Task: estimate the ML-r2SCAN result for tetragonal NbCo2Zr intermetallic (#119).
Answer: width of hyperbolic range 0.00 eV

Q: What does ML-r2SCAN give for tetragonal Ca32La7Sc intermetallic (#83)?
A: The width of hyperbolic range is 0.00 eV.

Task: estimate the ML-r2SCAN result for tetragonal La2ZnGa3Al4 intermetallic (#115).
Answer: width of hyperbolic range 0.00 eV

Q: What does ML-r2SCAN give for ScNiRhCu (I-4m2)?
A: The width of hyperbolic range is 0.00 eV.

Task: estimate the ML-r2SCAN result for YMn3Ge2 (P63/mmc).
Answer: width of hyperbolic range 0.00 eV

Q: What does ML-r2SCAN+rVV10 give for monoclinic LaPu3ZrSb10 (lanthanum plutonium zirconium antimonide) (#3)?
A: The width of hyperbolic range is 0.00 eV.

Task: estimate the ML-r2SCAN result for tetragonal Zr10RhSnHg4 intermetallic (#97).
Answer: width of hyperbolic range 0.00 eV

Q: What does ML-r2SCAN give for Ca2NiAl3 (P63/mmc)?
A: The width of hyperbolic range is 0.00 eV.

Task: estimate the ML-r2SCAN result for ZrScIr16 (Pm).
Answer: width of hyperbolic range 0.00 eV

Task: estimate the ML-r2SCAN result for orthorhombic LaGa2BPd9Pt2 (#25).
Answer: width of hyperbolic range 0.00 eV

Q: What does ML-r2SCAN give for CoNi5In2 (P4/m)?
A: The width of hyperbolic range is 0.00 eV.

Task: estimate the ML-r2SCAN result for YTi2Si2 (P-62m).
Answer: width of hyperbolic range 0.00 eV

Q: What does ML-r2SCAN give for tetragonal YNi2 intermetallic (#141)?
A: The width of hyperbolic range is 0.00 eV.

Task: estimate the ML-r2SCAN result for hexagonal Zr4Mn3Fe3Pd2 intermetallic (#187).
Answer: width of hyperbolic range 0.00 eV

Q: What does ML-r2SCAN give for rhombohedral Co4Cu22Ni5Au6 intermetallic (#166)?
A: The width of hyperbolic range is 0.00 eV.

Q: What does ML-r2SCAN give for orthorhombic Ta3B4 (tantalum boride) (#71)?
A: The width of hyperbolic range is 0.00 eV.

Q: What does ML-r2SCAN give for RhPtCu (P4/nmm)?
A: The width of hyperbolic range is 0.00 eV.

Q: What does ML-r2SCAN give for tetragonal TiNiCu intermetallic (#107)?
A: The width of hyperbolic range is 0.00 eV.

Q: What does ML-r2SCAN give for orthorhombic Fe4IrAl5 intermetallic (#47)?
A: The width of hyperbolic range is 0.00 eV.

Task: estimate the ML-r2SCAN result for orthorhombic La3Mg2In9 intermetallic (#71).
Answer: width of hyperbolic range 0.00 eV

Task: estimate the ML-r2SCAN result for tetragonal FeCoPd2P2 (iron cobalt palladium phosphide) (#115).
Answer: width of hyperbolic range 0.00 eV

Task: estimate the ML-r2SCAN result for trigonal Sc9In4Rh3Au8 intermetallic (#156).
Answer: width of hyperbolic range 0.00 eV

Q: What does ML-r2SCAN give for orthorhombic Y2CoNiSi4 (yttrium cobalt nickel silicide) (#38)?
A: The width of hyperbolic range is 0.00 eV.

Q: What does ML-r2SCAN give for tetragonal Mn6Cr6Ga2Ir18Pd3 (#119)?
A: The width of hyperbolic range is 0.00 eV.

Q: What does ML-r2SCAN give for hexagonal PtTiTe2 (platinum titanium telluride) (#194)?
A: The width of hyperbolic range is 0.00 eV.

Q: What does ML-r2SCAN give for orthorhombic SrNi5P2 (strontium nickel phosphide) (#71)?
A: The width of hyperbolic range is 0.00 eV.

Q: What does ML-r2SCAN give for hexagonal ThRh3B2 (thorium rhodium boride) (#191)?
A: The width of hyperbolic range is 0.00 eV.

Q: What does ML-r2SCAN give for hexagonal ScTaB4 (scandium tantalum boride) (#191)?
A: The width of hyperbolic range is 0.00 eV.

Q: What does ML-r2SCAN give for Y3Au3PdIr2 (Pmm2)?
A: The width of hyperbolic range is 0.00 eV.

Q: What does ML-r2SCAN give for tetragonal Zr15Ta3Mn2V2Si20 (#83)?
A: The width of hyperbolic range is 0.00 eV.

Q: What does ML-r2SCAN give for hexagonal Ca4IrAlO2 (calcium iridium aluminum oxide) (#187)?
A: The width of hyperbolic range is 0.17 eV.

Q: What does ML-r2SCAN give for tetragonal Ca2Fe4Ge3Si (#115)?
A: The width of hyperbolic range is 0.00 eV.